{"compound": "Li2BeO2", "space_group": "I4_1/acd, #142", "method": "ML-r2SCAN", "electronic contribution to the dielectric constant from r2SCAN": 2.7}
{"compound": "YBeHO4", "space_group": "I-4, #82", "method": "ML-r2SCAN", "electronic contribution to the dielectric constant from r2SCAN": 3.3}